To the reader: each result here is what a machine-learned model estimates the named functional would give, not a calculation or measurement. Some random noise has been added.

We consider Sn (100) deposited over P at a dose of 1.1e15 cm^-2 on VN (001) (rock salt structure) (remark: not checked against measurements), for which the estimated DFT (r2SCAN) relaxed work of separation is 0.44 J/m².
At the estimated hybrid DFT (HSE06) level, the binding energy for neutral defects (positive means attraction) for the Ca-C pair (Ca_Ce–Cᵢ) in ceria (CeO₂) is 1.60 eV.
Method: estimated DFT (r2SCAN); property: energy of segregation (dopant at the optimal interface site minus dopant in the semiconductor); structure: substitutional Si on the Ge site placed at the BaSi-on-Ge (111) interface (remark: an idealized interface); value: -0.16 eV.
The estimated DFT (r2SCAN) data give the impurity-modified work of separation for Ta$_3$N$_5$ (011) (pseudobrookite structure) coated with Ag (111), with 11.6 Al atoms per square nanometre at the boundary (remark: not checked against measurements) as 1.62 J/m².
The entry for the complex formed by substitutional O on the Te site and Au in an interstitial position (O_Te–Auᵢ) in cubic CdTe records the estimated hybrid DFT (HSE06) binding energy (> 0 is attractive) for neutral defects as about 0.2 eV.
Using estimated DFT (r2SCAN), we find that the segregation energy for the ScIn$_3$/Si (001) heterointerface hosting substitutional Mg on the Si site (remark: an idealized interface) is about -3.1 eV.
The estimated hybrid DFT (HSE06) overall cluster binding energy (all species neutral, positive when more stable than the fully separated parts) for the BAsV complex in α-germanium is 1.2 eV.
Based on estimated r2SCAN+rVV10, the relaxed work of separation (cost per unit area of detaching the film, with the impurity on the more favourable face) for a layer of Cr (110) on a substrate of KCl (110) (rock salt structure) with 1/4 ML of C sandwiched between them (remark: this method failed a lab check: a work of adhesion's change between two substrates) is estimated at 0.5 J/m².
The value we adopt for the estimated hybrid DFT (HSE06) capture energy (drop in energy on adding one neutral interstitial to the neutral cluster) of the defect in Si (silicon) made by adding the Mo interstitial to a complex of one vacancy and one P on adjoining lattice sites is 3.46 eV.
The value we adopt for the estimated DFT (r2SCAN) segregation energy per atom (most stable interface position minus a position inside the semiconductor) of substitutional Be on the Si site at the interface of PtIn$_2$ on Si (111) (remark: an idealized interface) is about -1.71 eV.
The estimated DFT (r2SCAN) dopant segregation energy (best interface site relative to the semiconductor interior, negative if the interface is preferred) for the Y$_{0.8}$Sr$_{0.2}$O$_{1.4}$/Si (001) interface with the Al_Si substitutional defect (remark: an idealized interface; a learned potential made the glass) is -0.83 eV.
For reference, the estimated hybrid DFT (HSE06) binding energy (positive if they attract) (between neutral defects) for the Nb_Si-Ni_Ge complex in zinc-blende Si0.5Ge0.5 (an ordered alloy) is about 2.2 eV.
The impurity-modified work of separation for a film of Pd (001) on MoC (10$\bar{1}$0) (tungsten carbide structure) with 8.2 atoms/nm² of C at the interface (remark: not checked against measurements), according to estimated DFT (r2SCAN), is 2.1 J/m².
The estimated hybrid DFT (HSE06) number for the pair binding energy (> 0 is attractive) for neutral pair from neutral constituents of Mn on Ge's site next to Re on Si's site in zinc-blende SiGe (F-43m, an ordered alloy) is 1.64 eV.
